Within ML-DFT-r2SCAN, Li$_{2}$ZrF$_{6}$ in P$\bar{3}$1m is found to have a hydrostatic bulk modulus of 66 GPa.

Within ML-DFT-r2SCAN, Sc19Al16Ni2GeB24 in P-3m1 is found to have a hydrostatic bulk modulus of 126 GPa.

NaSr$_{3}$RuO$_{6}$ in R$\bar{3}$c was studied in ML-DFT-r2SCAN, where its hydrostatic bulk modulus equals 106 GPa.

Within ML-r2SCAN+rVV10, BaSrNiIr in R3m is found to have a hydrostatic bulk modulus of 22 GPa.

TiPtAg in Cmcm was studied in ML-DFT-r2SCAN, where its hydrostatic bulk modulus equals 163 GPa.

Within ML-DFT-r2SCAN, CrMg2Pt in P4/mmm is found to have a hydrostatic bulk modulus of 90 GPa.

Ta$_{7}$Te$_{12}$ in C2/m was studied in ML-r2SCAN+rVV10, where its hydrostatic bulk modulus equals 42 GPa.

Within ML-DFT-r2SCAN, NbIn$_{3}$Cu$_{12}$Ag$_{3}$Pt$_{3}$ in F$\bar{4}$3m is found to have a hydrostatic bulk modulus of 150 GPa.

MnCo$_{4}$AgSn$_{5}$ in P$\bar{3}$1m was studied in ML-DFT-r2SCAN, where its hydrostatic bulk modulus equals 100 GPa.

Co$_{2}$HfGe in Cmcm was studied in ML-DFT-r2SCAN, where its hydrostatic bulk modulus equals 156 GPa.

SiMoO$_{2}$ in P2/c was studied in ML-r2SCAN+U+rVV10, where its hydrostatic bulk modulus equals 132 GPa.

Hg$_{3}$AsSe$_{4}$Br in P6$_{3}$mc was studied in ML-r2SCAN+rVV10, where its hydrostatic bulk modulus equals 22 GPa.